ML-HSE gives the (310) face of Y₃AlO₆ [#36] (from the bulk band edges) an ionisation energy of 6.49 eV.
ML-HSE predicts that CuScP₂Se₆ [#163] has an ε_inf of 7.14.
ML-HSE gives a nitrogen-for-selenium substitution in Cu₂Al₂SeS₃ [#5] (remark: further charges may be stable) a (0/-1) charge transition level above the VBM of 0.51 eV.
ML-r2SCAN+rVV10 with HSE06 band edges predicts that a cubic GaN(110)/ThO₂(110) heterostructure has a hole barrier from GaN into ThO₂ of 1.54 eV.
ML-r2SCAN+rVV10 with HSE06 band edges gives TaSi₂(10-10) deposited on RuSb₂(010) (remark: this method failed a lab check) an n-type SBH of -0.09 eV.
ML-r2SCAN+rVV10 gives amorphous Sb61Te39 (remark: a learned potential made the glass) a Young's modulus (Y) of 25.0 GPa.
ML-r2SCAN+rVV10 predicts that bilayer CaHI (remark: this method failed a lab check) has a separation energy per unit area of 0.229 J m⁻².
ML-r2SCAN with HSE06 band edges gives YIr2 on AlN(000-1) (remark: this method failed a lab check) an n-type SBH of 1.67 eV.
ML-r²SCAN gives the (11-20) face of Ta₅Al₃B [#193] a vacuum work function of 4.60 eV.
ML-r²SCAN predicts that the (201) surface of Co2Si3Ni3Ir [P4/mmm] has a vacuum work function of 4.91 eV.
ML-r²SCAN predicts that K₃Na₃Li₂Te₂Se₂ [#2] has a me* of 0.29 m_0.
ML-r²SCAN gives SrY₂SnO₆ [#146] (at 300 kelvin) a lattice thermal conductivity without isotope scattering of 7.6 W m-1 K-1.